* rhombohedral Ga$_{15}$O$_{16}$ (R$\bar{3}$m), (10$\bar{1}$4) slab: ML-RPBE adsorption energy of CO by RPBE -0.46 eV
* CuAu(101)/TiAl-terminated Ti$_3$AlC(001) (antiperovskite type): ML-r2SCAN+rVV10 (remark: this method failed a lab check) work of separation 3.05 J/m²
* monoclinic Al$_4$Ga$_{11}$ (P2/m), (0 1 1) slab: ML-r2SCAN surface energy 0.56 J/m2
* amorphous Nb-doped SiO$_2$ (14 cation % Nb): ML-r2SCAN+rVV10 (remark: a learned potential made the glass) formation energy -2.95 eV/atom
* amorphous selenium-sulfur (59 at.% Se and 41 at.% S): ML-r2SCAN+rVV10 (remark: a learned potential made the glass) formation energy 0.11 eV/atom
* Mg17Pd12 (I-43m): ML-r2SCAN phonon-limited resistivity at 300 K 12.3 μΩ cm
* amorphous yttrium-silicon-sulfur (21 at.% Y, 11 at.% Si and 68 at.% S): ML-r2SCAN+rVV10 (remark: a learned potential made the glass) formation energy -1.33 eV/atom
* a-Si$_{14.5}$La$_{12.2}$Al$_{10.4}$O$_{62.9}$: ML-r2SCAN (remark: a learned potential made the glass) predicted gap with tail states 4.42 eV
* orthorhombic CoMo$_5$Ta$_6$ (Immm), (1 1 2) slab: ML-r2SCAN work function 4.60 eV
* ZnTe/Zn0.5Cd0.5Se on Cd0.4375Mg0.5625S0.9375Se0.0625(110): ML-HSE06+SOC (remark: this method failed a lab check) electron barrier from the first layer into the second -1.08 eV
* a-Y$_{14.7}$Si$_{11.4}$Ta$_{10.7}$O$_{46.8}$N$_{16.4}$: ML-r2SCAN (remark: a learned potential made the glass) predicted gap with tail states 3.05 eV
* triclinic Cu$_2$O$_5$Zr$_2$ (P$\bar{1}$), neutral O vacancy, O-rich conditions: ML-r2SCAN formation energy 4.64 eV
* monoclinic Br$_3$Hg$_2$I$_5$Sc$_2$ (C2/m): ML-r2SCAN+rVV10 (remark: without LO-TO splitting) highest zone-center phonon frequency 281 cm-1
* Mn2Se3 (Immm): ML-r2SCAN shear modulus 25.8 GPa
* orthorhombic Al$_2$N$_4$TaV (Pmmn), neutral N vacancy, N-rich conditions: ML-r2SCAN formation energy 3.88 eV
* Pd4Ag7Au (P1), (-111) surface: ML-r2SCAN+rVV10 surface energy 1.41 J/m2